Estimates for ideal, clean interfaces

the Tc (10-11)/SrSi6N8 (010) interface was studied in ML-r²SCAN+rVV10 (remark: this method failed a lab check: work of separation), where its work of separation per unit area equals 2.77 J m⁻².
Pmmn TaNi3(010) on Pm-3m TiRe(100) was studied in ML-r²SCAN+rVV10, where its work of separation per unit area equals 6.97 J m⁻².
Within ML-r²SCAN+rVV10, the GdScO3 (100)/Cu3TaS4 (110) interface is found to have a work of separation per unit area of 1.03 J m⁻².
Fm-3m Pb(100) on Pm-3m CsAu(110) was studied in ML-r²SCAN+rVV10 (remark: this method failed a lab check: work of separation), where its work of separation per unit area equals 0.67 J m⁻².
Within ML-r²SCAN+rVV10, the RhSi (110)/AlP (110) interface (remark: this method failed a lab check: work of separation) is found to have a work of separation per unit area of 1.52 J m⁻².
Within ML-r²SCAN+rVV10, Cmcm VB(001) on Pm-3m BaZrO3(110) (remark: this method failed a lab check: work of separation) is found to have a work of separation per unit area of 1.77 J m⁻².
Within ML-r²SCAN+rVV10, the CoB (001)/rhombohedral Ga2O3 (10-11) interface (remark: this method failed a lab check: work of separation) is found to have a work of separation per unit area of 2.24 J m⁻².
the Pt3Si (11-1)/PaIr3 (100) interface was studied in ML-r²SCAN+rVV10, where its work of separation per unit area equals 4.08 J m⁻².
Within ML-r²SCAN+rVV10, Im-3m Li(111) on R-3m MgAl2Se4(0001) (remark: this method failed a lab check: work of separation) is found to have a work of separation per unit area of 0.45 J m⁻².
Pmmn RuB2(100) on Pm-3m TlBr(110) was studied in ML-r²SCAN+rVV10 (remark: this method failed a lab check: work of separation), where its work of separation per unit area equals 0.95 J m⁻².
Within ML-r²SCAN+rVV10, P63/mmc BN(0001) on I41/amd Mg2NF(001) is found to have a work of separation per unit area of 0.41 J m⁻².
Within ML-r²SCAN+rVV10, the OsAl2 (001)/cubic ZnS (110) interface is found to have a work of separation per unit area of 1.19 J m⁻².
Within ML-r²SCAN+rVV10, the YPt3 (111)/TmTl (110) interface is found to have a work of separation per unit area of 3.03 J m⁻².
Within ML-r²SCAN+rVV10, the MnAl (001)/SrHfO3 (101) interface (remark: this method failed a lab check: work of separation) is found to have a work of separation per unit area of 1.73 J m⁻².
P3121 Te(10-10) on I4/mmm KrF2(112) was studied in ML-r²SCAN+rVV10, where its work of separation per unit area equals 0.85 J m⁻².
the BiO2 (100)/Ca3Ti2O7 (110) interface was studied in ML-r²SCAN+rVV10, where its work of separation per unit area equals 0.9 J m⁻².